Machine-learning estimates, not calculations

ZnS (space group F-43m), vacancy-assisted Mo on Zn sites (with V_Zn) with charge +2, zinc-blende / estimated HSE06 / diffusion barrier: 2 eV
zinc-blende GaAs (space group F-43m), Mo atom occupying a Ga site next to a Na atom at an interstitial site / surrogate HSE06 / neutral-state association energy: 0.73 eV
wurtzite GaN (space group P63mc), N interstitial adjacent to the Ga vacancy / ML-estimated HSE06 (remark: shallow levels aren't counted) / E(0/-1) − E_VBM: 2.23 eV
diamond (C), nearest-neighbor pair of interstitial Na and Bi substituting for C / ML-predicted HSE06 / binding energy associated with Bi_C(-1) + Na_i(+1) + e⁻ → Bi_C–Na_i(-1): 2.02 eV
Al2O3 (space group R-3c), 0 state of mobile interstitial S, corundum / estimated r2SCAN / kinetic barrier to long-range diffusion: 1.5 eV
tetragonal SrTiO3, As-on-Ti substitution directly beside an empty O lattice site / ML-estimated HSE06 / binding energy when E_F lies at mid-gap: 0.17 eV
β-Ga2O3, Be_Ga-P_Ga pair / ML-estimated HSE06 (remark: shallow levels aren't counted) / E_C − ε(+1/-1): 0.12 eV
bixbyite In2O3, nearest-neighbor pair of a Nb_In substitution and Ge at an In site / estimated HSE06 / binding energy (Fermi level at the conduction band's bottom): -0.48 eV
HfO2, Mg in interstitial configuration carrying total charge 0, monoclinic / ML-estimated r2SCAN / migration energy: 2.21 eV
wurtzite ZnO (space group P63mc), 1NN complex of C occupying one O site with an interstitial F atom / surrogate HSE06 / binding energy (attraction positive) for C_O(+1) + F_i(-1) → C_O–F_i(0): 1.88 eV
4H-SiC, P substituting for Si adjacent to Ni occupying one C site / ML-estimated HSE06 / equilibrium binding energy at the valence band's top: -0.43 eV
HfZrO4 (space group Pc), La_Zr-F_i pair, an ordered alloy / ML-predicted HSE06 (remark: shallow levels aren't counted) / +1/0 thermodynamic level (from VBM): 0.59 eV
wurtzite AlN (space group P63mc), As on N's site next to Ga on Al's site / estimated HSE06 / complex binding energy with E_F at mid-gap: 0.14 eV
SiGe, Fe_i [+3], ordered zinc-blende / surrogate r2SCAN / activation energy for migration: 0.95 eV
monoclinic ZrO2, Lu on Zr's site next to Y on Zr's site / surrogate HSE06 (remark: shallow levels aren't counted) / transition level above valence band (0/-2): 1.08 eV
cubic InP (space group F-43m), Ti substituting for In paired with substitutional Mo on the In site at nearest-neighbour distance / surrogate HSE06 (remark: shallow levels aren't counted) / transition level above valence band (+3/+2): 0.18 eV
rutile GeO2, one Nb atom in place of a host Ge atom directly beside one P atom in place of a host O atom / ML-predicted HSE06 (remark: shallow levels aren't counted) / ε(+1/0) referenced to the valence band edge: 1.69 eV
BeO, Pt on interstitial sites [0], wurtzite / ML-predicted r2SCAN / migration energy: 1.04 eV
HfSiO4, interstitial B atoms carrying total charge +1, zircon-type / ML-predicted r2SCAN / activation energy for migration: 1.1 eV
AlAs (space group F-43m), Si hopping via vacancies, zinc-blende, on Al's site, paired with a vacancy of Al, charge -2 / estimated r2SCAN / migration barrier: 2.33 eV
cubic BN, In-on-B substitution in the first coordination shell of a vacancy left by a missing N atom / estimated HSE06 / binding energy of the +1 complex: 2.89 eV
ZnTe (space group F-43m), interstitial Ta atom with charge 0, zinc-blende / ML-estimated HSE06 / migration enthalpy: 1.45 eV
diamond cubic Si (space group Fd-3m), zinc atom occupying a silicon site beside a Cl_Si substitution / ML-predicted HSE06 / pair binding energy (Cl_Si(+2) + Zn_Si(-1) → Cl_Si–Zn_Si(+1)): 3.21 eV
In0.5Ga0.5As, with In and Ga in alternate (001) planes (the real alloy is mostly random), Sb on Ga's site next to interstitial In / ML-HSE06 (remark: shallow levels aren't counted) / transition level above valence band (+2/+1): 0.43 eV